However they are worded, all statements below give machine-learned estimates of the named method's results, not calculations or measurements. Some random noise has been added.

With the estimated HSE06 functional, the defect-pair binding energy for the first-neighbour pair formed by one Cu atom in place of a host Si atom and an extra Fe atom between lattice sites in SiGe (remark: all defects neutral) works out to about 1.78 eV.
For the Cu(111)/rock salt-type ZrC(001) interface after the addition of 7.5e14 P atoms per square centimetre (remark: this method has passed no lab check, and failed one on pairs that react), the impurity-modified work of separation at the estimated r2SCAN+rVV10 level of theory is 1.66 J/m².
Turning to W5Si3 on Si(111) with one S atom in place of a host Si atom at the interface (remark: an idealized interface), the estimated r2SCAN segregation energy (best interface site versus semiconductor bulk, negative values favour pile-up) amounts to -2.1 eV.
The estimated HSE06 functional places the neutral-pair binding energy (positive when the pair is more stable than its separate neutral parts) for monoclinic HfO2 with Se on the O sublattice sitting right next to one O atom in an interstitial position at 1.1 eV.
With estimated r2SCAN+rVV10, the relaxed separation work (lower of the values for leaving the impurity on the film or on the substrate) for aluminium diboride-type YB2(10-11) coated with Be(0001), with 0.56 ML of Ti at the boundary (remark: this method has passed no lab check, and failed one on pairs that react) is about 3.8 J/m².
What does estimated r2SCAN give for the segregation energy per dopant atom of one Li atom in an interstitial position at the interface of Si(001) with an overlayer of CaPb3 (relaxed from COD 5910096) (remark: an idealized interface)? about -0.4 eV.
The defect-pair binding energy that estimated HSE06 assigns to Li occupying one Be site immediately neighbouring substitutional Au on the Be site in wurtzite BeO (remark: all defects neutral) is 1.6 eV.
If estimated r2SCAN is used for an overlayer of Rh(001) on LaPO4(010) (monazite structure) with 4.6 Al atoms per square nanometre at the buried interface (remark: not checked against measurements), the resulting relaxed adhesion energy (work per area to split the interface, minimized over which surface keeps the impurity) is about 0.6 J/m2.
For Pt(001)/lithium niobate-type LiNbO3(11-20) with 1.3e15 Zr atoms per square centimetre between film and substrate (remark: this method failed a lab check: a work of adhesion's change between two substrates), the relaxed separation energy per unit area at the estimated r2SCAN+rVV10 level of theory is 4.01 J/m².
In the estimated r2SCAN description of a single Al atom replacing Si sitting between the amorphous Al0.9Mg0.1O1.45 film and the SiGe(001) surface (remark: an idealized interface; a learned potential made the glass), the segregation energy per atom (most stable interface position minus a position inside the semiconductor) is -1.3 eV.
The interface segregation energy (referenced to the dopant inside the semiconductor, negative if the best interface site attracts it) for the Zr_i defect at the buried interface of Yb (fcc)-covered SiGe(001) (remark: an idealized interface), according to estimated r2SCAN, is -1.4 eV.
When one Li atom in an interstitial position with the Be-on-Cu substitution as its nearest neighbour in cuprite Cu2O is treated with estimated HSE06, the pair binding strength (energy by which the neutral pair lies below its separate neutral constituents) is 1.8 eV.
At the estimated HSE06 level, the interstitial-to-cluster binding energy for the defect in Ge (Fd-3m) made by adding an interstitial Li atom to the dopant-decorated vacancy Ga2V (remark: all defects neutral) is 1.5 eV.
The value we adopt for the estimated r2SCAN segregation energy of a single Sn atom replacing Si at the interface between amorphous Si0.9Ge0.1O2 and Si(001) (remark: an idealized interface; a learned potential made the glass) is -0.1 eV.
The estimated r2SCAN+rVV10 value of the relaxed work of adhesion for TaN-ended ε-TaN-type TaN(11-21) coated with Tl(0001), with 13.3 atoms of H per square nanometre at the boundary (remark: this method has passed no lab check, and failed one on pairs that react) is 0.7 J/m2.
Note that the estimated r2SCAN relaxed separation energy per unit area for a film of NiAl(110) on ZrC(001) (rock salt structure) with Cl at 8.3 atoms per nm² at the interface (remark: not checked against measurements) is 0.5 J/m2.
Entry for the nearest-neighbour configuration of an extra S atom between lattice sites and W at an interstitial site in GaSb: estimated HSE06 binding energy (drop in energy from two distant neutral defects to one neutral pair) = about 0.86 eV.
Modelling a pair of adjacent defects in SiGe, ordered as zinc blende (the real alloy is random) comprising the Mn_i defect and an interstitial W atom with estimated HSE06, one finds that the pair binding energy (neutral charge states, negative if unbound) is 0.6 eV.
